These calculated values have been blurred a little, so none is exact

approximate r2SCAN run on Al2O3, Cl in interstitial configuration in the +1 charge state, θ-phase finished: energy barrier for diffusion (excluding formation) (along [0 1 0]) = 0.26 eV
approximate r2SCAN run on SiGe (F-43m), +1 state of P in interstitial configuration, ordered zinc-blende finished: rate-limiting migration barrier (in all three dimensions) = 0.45 eV
approximate r2SCAN run on In2O3, interstitial Si with charge +4, bixbyite finished: migration barrier (in all three dimensions) = 2.19 eV
approximate r2SCAN run on wurtzite GaN, interstitially diffusing F, q = -1 finished: energy barrier for diffusion (excluding formation) (along [0 0 1]) = 1.59 eV
approximate r2SCAN run on Cu2O (Pn-3m), Sb interstitial with charge +1, cuprite (remark: The lowest form's or the saddle's largest moves, in the smaller cell and then in HSE06, add up to over 0.8 Å, so HSE06's value is less sure; In HSE06, in the smaller cell, the end of a hop relaxed to below the form that HSE06's barrier counts from, so that barrier may be too low by about 0.2 eV) finished: kinetic barrier to long-range diffusion (in all three dimensions) = 0.13 eV
approximate r2SCAN run on fcc Au, C on interstitial sites finished: migration energy (in all three dimensions) = 0.64 eV
approximate HSE06 run on zinc-blende GaAs, Al on interstitial sites [+1] finished: migration enthalpy (in all three dimensions) = 1.54 eV
approximate HSE06 run on YF3 (Pnma), interstitial Au atoms carrying total charge +3, orthorhombic finished: rate-limiting migration barrier (in all three dimensions) = 1.18 eV
approximate r2SCAN run on TiC (Fm-3m), Si_Ti bound to a nearest-neighbour Ti vacancy, rock-salt (remark: The C atoms round a vacancy of Ti can bond to each other in many ways, of which a search meets only some) finished: energy barrier for diffusion (excluding formation) (in all three dimensions) = 5.78 eV
approximate r2SCAN run on Y3Al5O12 (Ia-3d), Sb migration by the interstitial mechanism, garnet, charge +5 (remark: In r2SCAN a form with the displaced host atom further from the guest, or the host further rearranged, lies up to 0.6 eV below the lowest compact form) finished: migration barrier (in all three dimensions) = 2.25 eV
approximate HSE06 run on HfO2 (Pca21), silicon hopping via vacancies, polar orthorhombic, on Hf's site, paired with a vacancy of Hf, charge -4 finished: energy barrier for diffusion (excluding formation) (along [1 0 0]) = 3.05 eV
approximate r2SCAN run on HfSiO4 (I41/amd), C_O with a neighbouring V_O [-2], zircon-type (remark: At the highest saddle the closed shell isn't the lowest electronic state) finished: rate-limiting migration barrier (along [0 1 0]) = 3.9 eV
approximate r2SCAN run on GaSb, Br in interstitial configuration in the -1 charge state, zinc-blende (remark: In r2SCAN, at the highest saddle, a mostly filled level lies 0.26 eV above the host's conduction edge, so with that method's gap the defect may not hold this charge there) finished: migration barrier (in all three dimensions) = 0.89 eV
approximate r2SCAN run on YOF, -2 state of Ti_Y + V_Y complex, rhombohedral (remark: In r2SCAN the search met a form with two or more host atoms on other elements' sites, 2.3 eV under the path's top; The lowest form's or the saddle's largest moves, in the smaller cell and then in HSE06, add up to over 0.8 Å, so HSE06's value is less sure) finished: migration barrier (within the (0 0 1) plane) = 3.37 eV
approximate r2SCAN run on zircon, ZrSiO4, +1 state of In interstitial finished: rate-limiting migration barrier (along [0 0 1]) = 0.25 eV
approximate r2SCAN run on GeO2 (P3121), In on interstitial sites [+1], α-quartz (remark: The lowest form's or the saddle's largest moves, in the smaller cell and then in HSE06, add up to over 0.8 Å, so HSE06's value is less sure) finished: kinetic barrier to long-range diffusion (along [0 0 1]) = 0.9 eV
approximate r2SCAN run on Sc2O3 (Ia-3), Ga migration by the vacancy mechanism, bixbyite, on Sc's site, paired with a vacancy of Sc, charge -3 finished: hopping barrier for long-range diffusion (in all three dimensions) = 2.45 eV
approximate r2SCAN run on Si2N2O (Cmc21), Au interstitial in charge state +1, orthorhombic finished: diffusion barrier (along [0 0 1]) = 0.4 eV
approximate r2SCAN run on TaC, vacancy-mediated Au_Ta (V_Ta partner), rock-salt finished: migration barrier (in all three dimensions) = 3.75 eV
approximate r2SCAN run on Y2O3, Cl_i in the -1 charge state, bixbyite finished: migration energy (in all three dimensions) = 1.76 eV
approximate r²SCAN run on La2O3 (P-3m1), vanadium migration by the interstitial mechanism, hexagonal, charge +5 (remark: The lowest form's or the saddle's largest moves, in the smaller cell and then in HSE06, add up to over 0.8 Å, so HSE06's value is less sure) finished: migration energy in the (0 0 1) plane = 1.47 eV
approximate r2SCAN run on CdTe, Ti_Cd with a neighbouring V_Cd in the 0 charge state, zinc-blende finished: diffusion barrier (in all three dimensions) = 0.98 eV
approximate r2SCAN run on rutile SnO2, Hf in interstitial configuration in the +4 charge state finished: energy barrier for diffusion (excluding formation) (along [0 0 1]) = 0.91 eV
approximate r2SCAN run on LaAlO3 (R-3c), Ti migration by the interstitial mechanism, rhombohedral, charge +4 (remark: In r2SCAN a form with the displaced host atom further from the guest, or the host further rearranged, lies up to 0.3 eV below the lowest compact form) finished: migration barrier (in all three dimensions) = 2.22 eV